Estimated by a model fitted to DFT

{"compound": "Ru(10-10)/SnWO4(010) junction", "method": "ML-r2SCAN+rVV10", "remark": "this method failed a lab check: work of separation", "interfacial work of separation [J/m2]": 1.33}
{"compound": "Ta2Ni(211)/LaScO3(111) junction", "method": "ML-r2SCAN+rVV10", "remark": "this method failed a lab check: work of separation", "interfacial work of separation [J/m2]": 2.38}
{"compound": "PdGe(101)/GeS(100) junction", "method": "ML-r2SCAN+rVV10", "remark": "this method failed a lab check: work of separation", "interfacial work of separation [J/m2]": 1}
{"compound": "Sc(0001)/wolframite-structured InTaO4(010) interface", "method": "ML-r2SCAN+rVV10", "remark": "this method failed a lab check: a work of adhesion's change between two substrates", "interfacial work of separation [J/m2]": 3.44}
{"compound": "Mo3Si(110)/NaInSe2(10-14) junction", "method": "ML-r2SCAN+rVV10", "remark": "this method failed a lab check: work of separation", "interfacial work of separation [J/m2]": 2.17}
{"compound": "KInTe2(100)/Ge2Sb2Te5(0001) junction", "method": "ML-r2SCAN+rVV10", "interfacial work of separation [J/m2]": 0.24}
{"compound": "RbHoSe2(10-11)/YSF(10-10) junction", "method": "ML-r2SCAN+rVV10", "interfacial work of separation [J/m2]": 0.52}
{"compound": "Na2S(110)/cubic CsPbBr3(110) junction", "method": "ML-r2SCAN+rVV10", "interfacial work of separation [J/m2]": 0.47}
{"compound": "I4/mmm Ba2HfS4(001) on Immm CsS(101)", "method": "ML-r2SCAN+rVV10", "interfacial work of separation [J/m2]": 0.38}
{"compound": "Im-3m Ta(110) on Fd-3m Si(111)", "method": "ML-r2SCAN+rVV10", "remark": "this method failed a lab check: work of separation", "interfacial work of separation [J/m2]": 3.96}
{"compound": "F-43m HfPdSn(100) on I-43m Ca4Al6O13(100)", "method": "ML-r2SCAN+rVV10", "interfacial work of separation [J/m2]": 1.27}
{"compound": "SrHfO3(001)/ScNbO4(010) junction", "method": "ML-r2SCAN+rVV10", "interfacial work of separation [J/m2]": 1.33}
{"compound": "PtSn2(111)/KZnF3(110) junction", "method": "ML-r2SCAN+rVV10", "remark": "this method failed a lab check: work of separation", "interfacial work of separation [J/m2]": 0.43}
{"compound": "Hf3Ge2(100)/Ni3Ge(100) junction", "method": "ML-r2SCAN+rVV10", "interfacial work of separation [J/m2]": 4.89}
{"compound": "PtSi(100)/β-W(100) junction", "method": "ML-r2SCAN+rVV10", "interfacial work of separation [J/m2]": 4.65}
{"compound": "ZrS2(0001)/SiC2N4(111) junction", "method": "ML-r2SCAN+rVV10", "interfacial work of separation [J/m2]": 0.44}
{"compound": "VH2(110)/Cu2HgSiTe4(110) junction", "method": "ML-r2SCAN+rVV10", "remark": "this method failed a lab check: work of separation", "interfacial work of separation [J/m2]": 0.92}
{"compound": "PaIr3(100)/V3Ge(110) junction", "method": "ML-r2SCAN+rVV10", "interfacial work of separation [J/m2]": 6.1}
{"compound": "HgF2(110)/MoO3(100) junction", "method": "ML-r2SCAN+rVV10", "interfacial work of separation [J/m2]": 0.2}
{"compound": "Au(100)/Zn3P2(001) junction", "method": "ML-r2SCAN+rVV10", "remark": "this method failed a lab check: work of separation", "interfacial work of separation [J/m2]": 1.39}
{"compound": "TaO2(110)/TiSi2(001) (Fddd) junction", "method": "ML-r2SCAN+rVV10", "interfacial work of separation [J/m2]": 2.03}
{"compound": "Pb(100)/Ta4N5(001) junction", "method": "ML-r2SCAN+rVV10", "interfacial work of separation [J/m2]": 1.13}
{"compound": "LaP(100)/RuGe(100) junction", "method": "ML-r2SCAN+rVV10", "interfacial work of separation [J/m2]": 1.84}
{"compound": "TbTe(100)/HfS2(0001) junction", "method": "ML-r2SCAN+rVV10", "remark": "this method failed a lab check: work of separation", "interfacial work of separation [J/m2]": 0.72}
{"compound": "NiSi2(110)/Rh(100) junction", "method": "ML-r2SCAN+rVV10", "interfacial work of separation [J/m2]": 4.68}
{"compound": "R-3c LaCuO3(01-12) on P42/nmc HgI2(001)", "method": "ML-r2SCAN+rVV10", "remark": "this method failed a lab check: work of separation", "interfacial work of separation [J/m2]": 0.47}
{"compound": "Ba(110)/anti-CdI2-structured Ta2C(01−12) interface", "method": "ML-r2SCAN+rVV10", "remark": "this method has passed no lab check, and failed one on pairs that react", "interfacial work of separation [J/m2]": 1.76}
{"compound": "Ti2AlN(0001)/Ir(111) junction", "method": "ML-r2SCAN+rVV10", "interfacial work of separation [J/m2]": 6.39}
{"compound": "6H SiC(0001)B/FeAs2(001) junction", "method": "ML-r2SCAN+rVV10", "interfacial work of separation [J/m2]": 3.12}
{"compound": "F-43m CdTe(111)B on R-3c Al2O3(0001)", "method": "ML-r2SCAN+rVV10", "interfacial work of separation [J/m2]": 0.74}
{"compound": "MoB(001)/Hf(0001) junction", "method": "ML-r2SCAN+rVV10", "interfacial work of separation [J/m2]": 5.02}
{"compound": "Pm-3m TiTc(110) on P63/mmc GaSe(0001)", "method": "ML-r2SCAN+rVV10", "remark": "this method failed a lab check: work of separation", "interfacial work of separation [J/m2]": 1.13}